ML-r2SCAN meta-GGA gives CaHf₃O (space group Cmcm) an atomisation energy per atom of 5.9 eV per atom.
ML-r2SCAN meta-GGA gives CaPd4GaSn2 (space group R-3m) an atomisation energy per atom of 4.1 eV per atom.
ML-r2SCAN+rVV10 gives Bi₃O₄F (space group Cc) an atomisation energy per atom of 4.0 eV per atom.
ML-r2SCAN meta-GGA predicts that Al₄Ni₃As₂P₂Se₁₁ (space group Pnma) has an atomisation energy per atom of 3.7 eV per atom.
ML-r2SCAN meta-GGA predicts that Na₃ZrF₇ (space group Cm) has an atomisation energy per atom of 4.9 eV per atom.
ML-r2SCAN meta-GGA gives AgBaIn₅ (space group R3m) an atomisation energy per atom of 2.7 eV per atom.
ML-r2SCAN meta-GGA gives Sc₃Au₄ (space group I4/mmm) an atomisation energy per atom of 4.5 eV per atom.
ML-r2SCAN meta-GGA predicts that Ba2Au3Ag4Si (space group P-4m2) has an atomisation energy per atom of 3.4 eV per atom.
ML-r2SCAN+rVV10 predicts that Rb2Pb2TiS6 (space group C2/m) has an atomisation energy per atom of 3.8 eV per atom.
ML-r2SCAN+rVV10 predicts that Ba2B2S5 (space group P1) has an atomisation energy per atom of 5.1 eV per atom.
ML-r2SCAN meta-GGA predicts that CrGeGa₂ (space group Fm3̄m) has an atomisation energy per atom of 3.1 eV per atom.
ML-r2SCAN meta-GGA gives Li6GdBiO7 (space group P21) an atomisation energy per atom of 4.5 eV per atom.
ML-r2SCAN meta-GGA gives Ca₂Cu₃SiZn₄ (space group P4̄m2) an atomisation energy per atom of 2.9 eV per atom.
ML-r2SCAN meta-GGA gives Sc₅Nb₃O₁₅ (space group C2/c) an atomisation energy per atom of 7.0 eV per atom.
ML-r2SCAN meta-GGA predicts that Ba₃Nb₂O₇ (space group Cmmm) has an atomisation energy per atom of 6.3 eV per atom.
ML-r2SCAN meta-GGA gives P₉As (space group P1̄) an atomisation energy per atom of 3.4 eV per atom.
ML-r2SCAN+rVV10 predicts that SrCaZnSb₂ (space group Cmc2₁) has an atomisation energy per atom of 3.3 eV per atom.
ML-r2SCAN+rVV10 predicts that PtPSe₄ (space group C2/m) has an atomisation energy per atom of 3.6 eV per atom.
ML-r2SCAN meta-GGA predicts that PuYZnGa (space group F-43m) has an atomisation energy per atom of 3.4 eV per atom.
ML-r2SCAN+rVV10 gives HfGa (space group Cmcm) an atomisation energy per atom of 5.5 eV per atom.
ML-r2SCAN meta-GGA predicts that Y₂SnSe (space group I4₁/amd) has an atomisation energy per atom of 5.0 eV per atom.
ML-r2SCAN+rVV10 gives Mo₂₈H₂₄N₆ (space group P1̄) an atomisation energy per atom of 4.5 eV per atom.
ML-r2SCAN meta-GGA predicts that Sc₄OH₅ (space group R3m) has an atomisation energy per atom of 4.2 eV per atom.
ML-r2SCAN meta-GGA gives Ca2AgMg3Al4 (space group P-4m2) an atomisation energy per atom of 2.8 eV per atom.
ML-r2SCAN meta-GGA predicts that Ir₃RhIn₃Sn₂ (space group P6̄2m) has an atomisation energy per atom of 4.8 eV per atom.
ML-r2SCAN+rVV10 predicts that Na2SnI4 (space group Cmmm) has an atomisation energy per atom of 2.7 eV per atom.
ML-r2SCAN meta-GGA predicts that TiMnZn₇AgIr (space group R3) has an atomisation energy per atom of 2.7 eV per atom.
ML-r2SCAN meta-GGA gives Sc₂GeSe (space group P6₃/mmc) an atomisation energy per atom of 5.0 eV per atom.
ML-r2SCAN meta-GGA gives Fe2Ge3Mo3Pt5 (space group P-6m2) an atomisation energy per atom of 5.3 eV per atom.
ML-r2SCAN meta-GGA gives CoNi12Ge3 (space group P4/mmm) an atomisation energy per atom of 4.7 eV per atom.
ML-r2SCAN meta-GGA predicts that Lu₂MgC₃ (space group P4/nmm) has an atomisation energy per atom of 5.9 eV per atom.
ML-r2SCAN+rVV10 gives C₁₂H₁₄InN₃O₃Si (space group Pc) an atomisation energy per atom of 4.9 eV per atom.